ML estimates for materials that may not exist

crystal & symmetry & functional & result \\
\hline
In5 Ni1 Rh4 & P4/mmm & ML-r²SCAN & DOS at the Fermi level 0.41 per eV per atom \\
BaCoP & I41md & ML-r²SCAN & energy by which FM order is favored over the best competing order -24 meV per magnetic atom \\
In2 Rb9 Sc1 Te9 & C2/m & ML-r2SCAN, of the electrons alone, at long wavelengths & birefringence δ 0.09 \\
Yb2Gd4Pd5 & Cm & ML-r²SCAN & imaginary part of the dielectric constant due to interband transitions at 1.5 eV 21 \\